Machine-learning estimates for real and hypothetical materials (not simulated directly)

Ag2SiTeS2 in Cmc2_1, orthorhombic, neutral silver vacancy, Ag-rich growth conditions by ML-r²SCAN+rVV10 => formation enthalpy 0.54 eV
crystalline NiW on an amorphous Al2O3 substrate by ML-r2SCAN meta-GGA (remark: a learned potential made the glass) => unrelaxed work of separation 2.51 J/m²
Be3Si3O6N2 in R3, rhombohedral, silicon on the nitrogen site by ML-HSE06 hybrid DFT (remark: further charges may be stable) => (+/0) charge transition level above the VBM 3.61 eV
amorphous LuTaO4 on a ML WSe2 substrate by ML-r²SCAN with hybrid band edges (remark: a learned potential made the glass; this method failed a lab check) => electron injection barrier 1.27 eV
ReRb3O5 in P2_1/c, monoclinic by ML-r2SCAN meta-GGA => E_form -1.93 eV per atom
LaIn0.25Lu0.75O3/LaSc0.75Y0.25O3 heterojunction, pseudomorphic on PrScO3(001) by an ML model of a dielectric-dependent hybrid with spin–orbit coupling (remark: this method failed a lab check) => conduction band offset ΔE_c (positive if lower in LaIn0.25Lu0.75O3) -0.11 eV
BaCaO2 in P4/mmm, tetragonal, calcium vacancy diffusion, ion charge: 2, path: the easiest by ML-HSE06 on a learned potential's paths => migration barrier 1.39 eV
amorphous Te56Ge22Se22 by ML-r²SCAN+D3 (remark: a learned potential made the glass) => energy of formation 0.00 eV per atom
cubic SrZrO3(110)/wurtzite-stannite Cu2HgSiS4(110) heterostructure by ML-r²SCAN+rVV10 with HSE06 band edges => valence band offset ΔE_v (positive if lower in Cu2HgSiS4) -1.89 eV
CB2O5 in Pm by ML-r²SCANh => static k value 3.81
PdBa2H6 in Cmce, orthorhombic by ML-r2SCAN meta-GGA => static k value 14.7
amorphous Ta0.9Al0.1O2.4 on GaAs by ML-r²SCAN with hybrid band edges (remark: a learned potential made the glass; this method failed a lab check) => electron injection barrier 1.18 eV
Li3PO4 (lithium orthophosphate) in Pmn2_1, orthorhombic, oxygen-site nitrogen by ML-HSE06 hybrid DFT (remark: further charges may be stable) => (+/0) charge transition level above the VBM 1.40 eV
NiCuGe in Immm, orthorhombic by ML-HSE06 hybrid DFT => predicted E_g 0.00 eV
InGaAs (In fraction 0.5)/GaAs heterojunction, pseudomorphic on InAs0.8125Sb0.1875(001) by ML-HSE06 with spin–orbit coupling (remark: this method failed a lab check) => valence band offset ΔE_v (positive if lower in GaAs) -0.17 eV
Ti11CeLa24O60 in Pm, monoclinic by ML-HSE06 hybrid DFT => predicted E_g 4.16 eV